Machine-learning estimates for real and hypothetical materials

GaSb/Al0.5In0.5As, strained to In0.875Al0.125As (001)
functional: ML-HSE06 with spin–orbit coupling
remark: this method failed a lab check
E_v(GaSb) - E_v(In0.5Al0.5As): 0.9 eV

(20-3)-oriented Mg12 Ti1 surface (No. 8)
functional: ML-r²SCAN
surface energy γ: 0.8 J m-2